At the ML-HSE06 + spin-orbit coupling level, an In0.4375Ga0.5625As0.0625P0.9375/AlAs0.625P0.375 heterostructure (substrate: GaAs(001)) (remark: this method failed a lab check) shows a valence band offset ΔEv (positive if lower in AlAs0.625P0.375) of 0.25 eV. According to ML-HSE06 + spin-orbit coupling, In0.25Al0.75As0.3125P0.6875/GaAs0.25P0.75 on In0.125Ga0.875As(001) (remark: this method failed a lab check) has a valence band offset ΔEv (positive if lower in GaAs0.25P0.75) of -0.50 eV. According to ML-HSE06 + spin-orbit coupling, GaAs0.25Sb0.75/In0.375Al0.625As on In0.5625Ga0.4375As0.8125Sb0.1875(001) (remark: this method failed a lab check) has a valence band offset ΔEv (positive if lower in In0.375Al0.625As) of 0.75 eV. At the ML-HSE06 + spin-orbit coupling level, Al0.6875Ga0.3125P0.875Sb0.125/In0.375Ga0.625P on GaAs(001) (remark: this method failed a lab check) shows a valence band offset ΔEv (positive if lower in In0.375Ga0.625P) of 0.04 eV. According to ML-HSE06 + spin-orbit coupling, a ZnS0.625Te0.375/InAs0.25P0.75 heterostructure (substrate: Ge(110)) (remark: this method failed a lab check) has a valence band offset ΔEv (positive if lower in InAs0.25P0.75) of -0.45 eV. According to ML-HSE06 + spin-orbit coupling, an In0.3125Al0.6875P/In0.4375Ga0.5625As0.0625P0.9375 heterostructure (substrate: Si(001)) (remark: this method failed a lab check) has a valence band offset ΔEv (positive if lower in In0.4375Ga0.5625As0.0625P0.9375) of -0.44 eV. At the ML-HSE06 + spin-orbit coupling level, Al0.5625Ga0.4375As0.625Sb0.375/InP on GaSb(001) (remark: this method failed a lab check) shows a valence band offset ΔEv (positive if lower in InP) of 0.46 eV. According to ML-HSE06 + spin-orbit coupling, a Mg0.125Zn0.875O/aluminum nitride heterostructure (substrate: ZnO(0001)) (remark: this method failed a lab check) has a valence band offset ΔEv (positive if lower in AlN) of 0.36 eV. At the ML-HSE06 + spin-orbit coupling level, a germanium/Zn0.1875Cd0.8125S heterostructure (substrate: Cd0.375Mg0.625Se(110)) (remark: this method failed a lab check) shows a valence band offset ΔEv (positive if lower in Zn0.1875Cd0.8125S) of 1.92 eV. According to ML-HSE06 + spin-orbit coupling, a Hg0.6875Mg0.3125Te/CdSe0.125Te0.875 heterostructure (substrate: MgSe(001)) (remark: this method failed a lab check) has a valence band offset ΔEv (positive if lower in CdSe0.125Te0.875) of 0.23 eV. At the ML-HSE06 + spin-orbit coupling level, a MgSe0.875Te0.125/CdS0.8125Te0.1875 heterostructure (substrate: MgSe(110)) (remark: this method failed a lab check) shows a valence band offset ΔEv (positive if lower in CdS0.8125Te0.1875) of -0.43 eV. According to ML-HSE06 + spin-orbit coupling, an In0.3125Ga0.6875As/In0.1875Ga0.8125As0.75P0.25 heterostructure (substrate: GaAs(001)) (remark: this method failed a lab check) has a valence band offset ΔEv (positive if lower in In0.1875Ga0.8125As0.75P0.25) of 0.19 eV.